Rough figures, taken from calculations and perturbed at random.

The approximate hybrid DFT (HSE06) data give the binding energy of the complex (E_F at the VBM, positive means attraction) for a Si_Ga-Si_Ga pair in GaN (gallium nitride) as -0.5 eV.
Approximate hybrid DFT (HSE06) | an In_Zn-V_Zn pair in ZnSe (zinc selenide) (remark: the host may rearrange around In_Zn–v_Zn(+1); the host may rearrange around v_Zn(+1)) | binding energy of the complex (E_F at the VBM, positive means attraction) | 0.60 eV
Question: For an As_Ga-C_As pair in GaAs (gallium arsenide), what is the binding energy of the complex (As_Ga^1+ + C_As^1- -> (As_Ga–C_As)^0, positive means attraction) in approximate hybrid DFT (HSE06)? Answer: about 0.4 eV.
The predicted binding energy of the complex (O_F^0 + H_i^1+ -> (O_F–H_i)^1+, positive means attraction) for an O_F-H_i pair in CaF2 (calcium fluoride) (Fm-3m, #225), using approximate hybrid DFT (HSE06), is 1.35 eV.
